Surrogate-model predictions

{"formula": "P63/mmc Ti2GaN(0001) on P43212 ZnP2(001)", "xc": "estimated r2SCAN+rVV10", "remark": "this method failed a lab check: work of separation", "work of separation [J/m^2]": 2.8}
{"formula": "Pd(001) bonded to bismite-type Bi2O3(010)", "xc": "estimated r2SCAN+rVV10", "remark": "this method failed a lab check: a work of adhesion's change between two substrates", "work of separation [J/m^2]": 1.1}
{"formula": "orthorhombic antiperovskite Sr3SiO(010)/tetragonal Ba3SiO5(001) interface", "xc": "estimated r2SCAN+rVV10", "work of separation [J/m^2]": 2.1}
{"formula": "cubic Laves phase ZrW2(100)/orthorhombic GeS(001) interface", "xc": "estimated r2SCAN+rVV10", "remark": "this method failed a lab check: work of separation", "work of separation [J/m^2]": 3.2}
{"formula": "6H SiC(0001)B/antifluorite Li2O(111) interface", "xc": "estimated r2SCAN+rVV10", "work of separation [J/m^2]": 2}
{"formula": "rhombohedral RbSmO2(10-14)/monoclinic Ga2Se3(010) interface", "xc": "estimated r2SCAN+rVV10", "work of separation [J/m^2]": 0.8}
{"formula": "Fm-3m ThN(100) on Fm-3m Rb2SnCl6(111)", "xc": "estimated r2SCAN+rVV10", "remark": "this method failed a lab check: work of separation", "work of separation [J/m^2]": 2}
{"formula": "tetragonal CuAl2(110)/rhombohedral Bi2Te2Se(0001) interface", "xc": "estimated r2SCAN+rVV10", "remark": "this method failed a lab check: work of separation", "work of separation [J/m^2]": 0.6}
{"formula": "fcc Pt(110)/rock-salt PaAs(100) interface", "xc": "estimated r2SCAN+rVV10", "work of separation [J/m^2]": 4.6}
{"formula": "β-Mg2Si(110)/orthorhombic Y3GaO6(110) interface", "xc": "estimated r2SCAN+rVV10", "work of separation [J/m^2]": 0.9}
{"formula": "tetragonal TaP(001)/tetragonal SrWO4(001) interface", "xc": "estimated r2SCAN+rVV10", "remark": "this method failed a lab check: work of separation", "work of separation [J/m^2]": 1.8}
{"formula": "P6/mmm HfB2(11-20) on Pnma IrSi(011)", "xc": "estimated r2SCAN+rVV10", "work of separation [J/m^2]": 4.9}
{"formula": "tetragonal CoGa3(111)/hexagonal Mo2GaC(0001) interface", "xc": "estimated r2SCAN+rVV10", "work of separation [J/m^2]": 4.2}
{"formula": "orthorhombic SrSnO3(010)/tetragonal LaCuOS(102) interface", "xc": "estimated r2SCAN+rVV10", "work of separation [J/m^2]": 1.5}
{"formula": "Pm-3m Ni3Si(110) on I4/mcm Fe2B(101)", "xc": "estimated r2SCAN+rVV10", "work of separation [J/m^2]": 5.3}
{"formula": "I4/mmm In(001) on Im-3m Ta(110)", "xc": "estimated r2SCAN+rVV10", "work of separation [J/m^2]": 2.6}
{"formula": "cubic ZrN(100)/cubic Ir(111) interface", "xc": "estimated r2SCAN+rVV10", "work of separation [J/m^2]": 3.7}
{"formula": "cubic Mo3Ga(110)/monoclinic NbSb2(001) interface", "xc": "estimated r2SCAN+rVV10", "work of separation [J/m^2]": 3.9}
{"formula": "L10 NbIr(110)/tetragonal Cu2ZnSnSe4(100) interface", "xc": "estimated r2SCAN+rVV10", "remark": "this method failed a lab check: work of separation", "work of separation [J/m^2]": 2.9}
{"formula": "P63/mmc Ti2InN(10-10) on Cmcm Zr3AlN(010)", "xc": "estimated r2SCAN+rVV10", "work of separation [J/m^2]": 1.9}
{"formula": "α-Al(100)/tetragonal Nb5Se4(110) interface", "xc": "estimated r2SCAN+rVV10", "work of separation [J/m^2]": 1.3}
{"formula": "cubic HfRu(111)/rhombohedral Ni3C(01-12) interface", "xc": "estimated r2SCAN+rVV10", "work of separation [J/m^2]": 4.7}
{"formula": "L12 VIr3(100)/B2 TbMg(111) interface", "xc": "estimated r2SCAN+rVV10", "work of separation [J/m^2]": 4.2}
{"formula": "orthorhombic CaAg(010)/cubic LaPb3(100) interface", "xc": "estimated r2SCAN+rVV10", "work of separation [J/m^2]": 1.2}